These calculated values have been blurred a little, so none is exact

approximate r2SCAN predicts that Cl migration by the interstitial mechanism in CaF2 (Fm-3m) (fluorite-type, charge -1) (remark: In r2SCAN a form with the displaced host atom further from the guest, or the host further rearranged, lies up to 0.5 eV below the lowest compact form; The lowest form's or the saddle's largest moves, in the smaller cell and then in HSE06, add up to over 0.8 Å, so HSE06's value is less sure) has a migration barrier (in all three dimensions) of 0.61 eV.

approximate r2SCAN predicts that B_int in charge state +1 in diamond has a migration enthalpy (in all three dimensions) of 0.45 eV.

approximate r2SCAN predicts that Pt_int(0) in SnO (P4/nmm) (tetragonal) has a long-range migration barrier (within the (0 0 1) plane) of 0.52 eV.

approximate HSE06 predicts that ruthenium migration by the interstitial mechanism in SiC (P63mc) (4H, charge 0) has an activation energy for migration (within the (0 0 1) plane) of 1.81 eV.